cubic V3Sn (111)/tetragonal ZnGa2S4 (100) contact by ML-r2SCAN+rVV10 with HSE06 band edges (remark: this method failed a lab check) => n-type Schottky barrier height 1.5 eV
(100)-oriented F2Mn surface (P4_2/mnm, tetragonal), from the bulk band edges by ML-r²SCAN => VBM depth below vacuum 6.8 eV